Surrogate-model predictions

Calculations on P$\bar{4}$m2 InGaAs$_{2}$ (100) [zincblende (110)]/Pnma LaYO$_{3}$ (100) with ML-r2SCAN+rVV10 yield a work of separation per unit area of 1.41 J m-2.
Calculations on Fm$\bar{3}$m Cu (111)/I4/mmm NbPd$_{3}$ (101) with ML-r2SCAN+rVV10 yield a work of separation per unit area of 3.57 J m-2.
Calculations on P6$_{3}$/mmc NbSe$_{2}$ (0001)/P2$_{1}$/c Ba$_{2}$TiO$_{4}$ (010) with ML-r2SCAN+rVV10 (remark: this method failed a lab check: work of separation) yield a work of separation per unit area of 0.49 J m-2.
Calculations on Fm-3m Ac(111) on P63/mmc Lu(0001) with ML-r2SCAN+rVV10 yield a work of separation per unit area of 1.94 J m-2.
Calculations on Pm-3m NbIr3(111) on P63/mmc BaNiO3(10-10) with ML-r2SCAN+rVV10 (remark: this method failed a lab check: work of separation) yield a work of separation per unit area of 1.75 J m-2.
Calculations on I4/mmm TiAl$_{3}$ (001)/Pnma YCuS$_{2}$ (100) with ML-r2SCAN+rVV10 (remark: this method failed a lab check: work of separation) yield a work of separation per unit area of 1.33 J m-2.
With ML-r2SCAN+rVV10, we obtain for P6$_{3}$/mmc CuS (0001)/R$\bar{3}$m PtCoO$_{2}$ (0001) a work of separation per unit area of 3.37 J m-2.
Calculations on Im$\bar{3}$m W (110)/Cmcm NbB (001) with ML-r2SCAN+rVV10 yield a work of separation per unit area of 5.25 J m-2.